Estimates, from a fitted model

Columns: ML-estimated bulk modulus B [GPa]; ML-estimated highest phonon frequency [cm⁻¹]
aluminium monotelluride, 27.9, 410
AgDyTe2 (silver dysprosium telluride), 45.0, 160
Rb4SnCl6 (rubidium tin chloride), 13.6, 200
P1 S2 Sb1 Te1, 23.7, 480
F4 H2 K1 O1 Rh1, 27.9, 1800
BaAlFeO4 (barium aluminum iron oxide), 86, 880
HfS5 (hafnium sulfide), 25.0, 520
Ta-W compound TaW2, 281, 250
As1 F1 Ni1 Sr1, 71, 310
Cu2Ge3 (copper germanide), 98, 250
Cs3LaF6 (cesium lanthanum fluoride), 26.0, 370
Al-Ga-Co-W compound Al0.16Ga0.64Co6.32W0.88, 209, 300
Ce2 K6 O23 V4 W2, 44.8, 970
GeWO4, 189, 840
Ag5AlO4 (silver aluminum oxide), 89, 680
Nd2MoS6 (neodymium molybdenum sulfide), 70, 440